Within ML-r²SCAN+rVV10 with HSE06 band edges, Nb on Sn's site in SrSn2MoW2S12 (space group C222) (remark: further charges may be stable) is found to have an acceptor ionization energy (0/-1) of 1.67 eV.
S at the F position in Sr2BaF6 (space group I4/mmm, No. 139) was studied in ML-HSE (remark: further charges may be stable), where its acceptor ionization energy (0/-1) equals 4.83 eV.
Mg on In's site in Ag2InAlTe4 (space group I-4) was studied in ML-r²SCAN+rVV10 with HSE06 band edges (remark: further charges may be stable), where its acceptor ionization energy (0/-1) equals 0.04 eV.
Within ML-DD-RSH-CAM, Li at the O position in Au2O3 (space group Fdd2, No. 43) (remark: further charges may be stable) is found to have an acceptor ionization energy (0/-1) of 2.13 eV.
Within ML-HSE, Li at the Hg position in HgAg2GeS4 (space group Pmn2_1, No. 31) (remark: further charges may be stable) is found to have an acceptor ionization energy (0/-1) of 0.05 eV.
Within ML-HSE, Ti at the W position in ZrWSe2S2 (space group P-6m2, No. 187) (remark: further charges may be stable) is found to have an acceptor ionization energy (0/-1) of 0.17 eV.
Nb at the Mo position in MoSrO4 (space group I4_1/a, No. 88) was studied in ML-r²SCAN with HSE06 band edges (remark: further charges may be stable), where its acceptor ionization energy (0/-1) equals 1.61 eV.
C at the Se position in Al2Se3O12 (space group Pbcn, No. 60) was studied in ML-r²SCAN with HSE06 band edges (remark: further charges may be stable), where its acceptor ionization energy (0/-1) equals 2.71 eV.
Within ML-HSE, Al at the Si position in SiS2 (space group P2_1/c, No. 14) (remark: further charges may be stable) is found to have an acceptor ionization energy (0/-1) of 0.76 eV.
Within ML-HSE, C at the N position in VCaLi3N3 (space group R-3, No. 148) (remark: further charges may be stable) is found to have an acceptor ionization energy (0/-1) of 1.05 eV.
Mg at the Y position in Y2O3 (space group Ia-3, No. 206) was studied in ML-r²SCAN (remark: further charges may be stable), where its acceptor ionization energy (0/-1) equals 1.14 eV.
An O-on-F antisite defect in Sr4Si2O7F2 (space group P2_1/c, No. 14) was studied in ML-HSE (remark: further charges may be stable), where its acceptor ionization energy (0/-1) equals 1.59 eV.